monoclinic Rb$_2$Ga$_3$P$_3$ [C2/m, No. 12], vacant phosphorus site (Vac$_{\mathrm{P}}$)
functional: ML-r²SCAN with HSE06 band edges
remark: further charges may be stable
ε(0/1−) − E$_v$: 0.91 eV

hexagonal gallium monophosphide (GaP) [P6$_3$mc, No. 186], yttrium substitutional on gallium (Y$_{\mathrm{Ga}}$)
functional: ML-hybrid DFT (HSE06)
remark: further charges may be stable
ε(0/1−) − E$_v$: 2.37 eV

Ca3Cu2Zn2As4 [P-3m1], Li on Zn's site
functional: ML-hybrid DFT (HSE06)
remark: further charges may be stable
ε(0/1−) − E$_v$: 0.01 eV

monoclinic Mg$_2$Cd$_2$Te$_3$Se [C2, No. 5], iron substitutional on magnesium (Fe$_{\mathrm{Mg}}$)
functional: ML-r²SCAN+rVV10 with HSE06 band edges
remark: further charges may be stable
ε(0/1−) − E$_v$: 2.28 eV

orthorhombic Sr$_3$AlSb$_3$ [Cmce, No. 64], magnesium substitutional on aluminum (Mg$_{\mathrm{Al}}$)
functional: ML-r²SCAN+rVV10 with HSE06 band edges
remark: further charges may be stable
ε(0/1−) − E$_v$: 0.03 eV

RbAgSe4 [P212121], Cl on Se's site
functional: ML-hybrid DFT (HSE06)
remark: further charges may be stable
ε(0/1−) − E$_v$: 0.96 eV

orthorhombic Mg$_2$GaSbN$_4$ [Pmn2$_1$, No. 31], copper substitutional on magnesium (Cu$_{\mathrm{Mg}}$)
functional: ML-r²SCAN with HSE06 band edges
remark: further charges may be stable
ε(0/1−) − E$_v$: 2.02 eV

tetragonal ordered Ga$_{0.5}$Al$_{0.5}$Sb [P-4m2, No. 115], magnesium substitutional on aluminum (Mg$_{\mathrm{Al}}$)
functional: ML-r²SCAN with HSE06 band edges
remark: further charges may be stable
ε(0/1−) − E$_v$: 0.01 eV

hexagonal molybdenum sulfoselenide (MoSeS) [P-6m2, No. 187], holmium substitutional on molybdenum (Ho$_{\mathrm{Mo}}$)
functional: ML-hybrid DFT (HSE06)
remark: further charges may be stable; 4f levels left out
ε(0/1−) − E$_v$: 0.13 eV

CdNiP2O7 [Imma], interstitial O
functional: ML-hybrid DFT (HSE06)
remark: further charges may be stable
ε(0/1−) − E$_v$: 2.35 eV

tetragonal barium tungsten oxide (BaWO$_4$) [I4$_1$/a, No. 88], fluorine substitutional on oxygen (F$_{\mathrm{O}}$)
functional: ML-hybrid DFT (HSE06)
remark: further charges may be stable
ε(0/1−) − E$_v$: 5.39 eV

hexagonal CsBeVS$_3$ [P6$_3$/mmc, No. 194], sulfur on the beryllium site (S$_{\mathrm{Be}}$)
functional: ML-r²SCAN+rVV10 with HSE06 band edges
remark: further charges may be stable
ε(0/1−) − E$_v$: 1.15 eV